compound	method	remark	valence offset (film less substrate) [eV]
Fm-3m LiH(100) on P42/mnm SnO2(110)	ML-r2SCAN+rVV10 with HSE06 band edges	-	2.2
tetragonal K$_{2}$MgH$_{4}$(001)/tetragonal HfO$_{2}$(001) junction, lattice match 2	ML-r2SCAN+rVV10 with HSE06 band edges	-	3.8
Pm-3m CsCl(110) on P3121 GeO2(10-11)	ML-r2SCAN+rVV10 with HSE06 band edges	-	1.7
cubic MgO(100)/cubic ZnS(111)A junction	ML-r2SCAN+rVV10 with HSE06 band edges	-	-1.5
film of BaSnF6 (01-12) (R-3) on BaTiF6 (01-12) (R-3m)	ML-r2SCAN+rVV10 with HSE06 band edges	-	-0.3
cubic BP(110)/trigonal SrSb$_{2}$O$_{6}$(10$\bar{1}$1) junction	ML-r2SCAN+rVV10 with HSE06 band edges	-	3.5
R-3m BaGeF6(01-12) on Ia-3 Pr2O3(110)	ML-r2SCAN+rVV10 with HSE06 band edges	4f levels left out	-4.1
P42/mnm SnO2(100) on I41/a AgTcO4(001)	ML-r2SCAN+rVV10 with HSE06 band edges	-	-0.7
orthorhombic CaSnO$_{3}$(001)/hexagonal MoS$_{2}$(0001) junction	ML-r2SCAN+rVV10 with HSE06 band edges	-	-1.9
cubic CdO(100)/monoclinic ZrO$_{2}$(11$\bar{1}$) junction	ML-r2SCAN+rVV10 with HSE06 band edges	-	0.5
cubic BaO(100)/monoclinic ZrO$_{2}$(110) junction	ML-r2SCAN+rVV10 with HSE06 band edges	-	0.9
cubic NdPdBi(110)/tetragonal Cu$_{2}$CdGeTe$_{4}$(110) junction	ML-r2SCAN+rVV10 with HSE06 band edges	4f levels left out	0.6